Machine-learning estimates, not calculations

Calculations on vacancy-mediated Ni diffusion on the C sublattice in 3C-SiC (space group F-43m) (-2 charge state) with surrogate DFT-r2SCAN yield a migration barrier of 4.42 eV.